## NiAsBi (Pmn21)
ML-r2SCAN results
electrical resistivity times electron mean free path (ρ·λ) for transport along the best axis: 11.7 ×10⁻¹⁶ Ω m²